Estimated by a model fitted to DFT

surrogate r²SCAN+rVV10 predicts that Sb(0001) bonded to Sc2Si2O7(110) (remark: this method failed a lab check: a work of adhesion's change between two substrates) has a work of separation of 0.3 J/m².
surrogate r²SCAN+rVV10 gives rhombohedral KDyS2(0001) deposited on orthorhombic Ca3GeO(110) a work of separation of 0.4 J/m².
surrogate r²SCAN+rVV10 gives Cmcm InPO4(011) on Pnma Sr2Sn(100) a work of separation of 1.8 J/m².
surrogate r²SCAN+rVV10 predicts that Fm-3m PaAs(100) on Fd-3m Ge(100) (remark: this method failed a lab check: work of separation) has a work of separation of 1.8 J/m².